Rough figures, taken from calculations and perturbed at random.

For reference, the approximate HSE06 with spin–orbit coupling shift of the electron barrier for substitutional Sb on Si site 3 (1 Ti, 2 Ge and 2 Si neighbors) in plane 2 of the amorphous Ti₀.₆₂(Si,Ge)0.38/Si₀.₅Ge₀.₅ interface (sample 2) is about -0.09 eV.
Q: What is the approximate r2SCAN+rVV10 with HSE06 band edges hole barrier for rhombohedral LaSb₅O₁₂ (101̄4) with an orthorhombic Ir₂Si (010) overlayer (remark: this method failed a lab check: a barrier's change between two metals on one substrate)? A: about 3.28 eV.
In this work, the transition level below conduction band (-1/-2) for an Al atom occupying a Si lattice site paired with a B atom occupying a Si lattice site in quartz (silica) (P3₂21, #154) at the approximate HSE06 hybrid DFT level is 4.20 eV.
Question: For an In₀.₉₃₇₅Al₀.₀₆₂₅As₀.₆₂₅P₀.₃₇₅/InP heterostructure on a (001) InP substrate, what is the hole barrier from the first layer into the second in approximate HSE06 with spin–orbit coupling? Answer: about 0.3 eV.
